Crystal & Space group & Functional & Remark & Highest zone-center phonon frequency [cm⁻¹] \\
\hline
HfSnNb2(PO4)6 & R3, rhombohedral & ML-r2SCAN & without LO-TO splitting & 1281 \\
C13H10N4O & P-1, triclinic & ML-r²SCAN+rVV10 & without LO-TO splitting & 3303 \\